Machine-learning estimates, not calculations

Crystal; Space group; System; Method; Remark; Result
beta-silicon nitride; -; complex of a Li substitutional on Si and a H interstitial; estimated HSE06 hybrid DFT; shallow levels aren't counted; E(1-/2-) - E_VBM 1.66 eV
ordered Hf₀.₅Zr₀.₅O₂; Pc; complex of an In substitutional on Hf and a Sr substitutional on Zr, an ordered alloy; estimated HSE06 hybrid DFT; shallow levels aren't counted; E(0/1-) - E_VBM 0.85 eV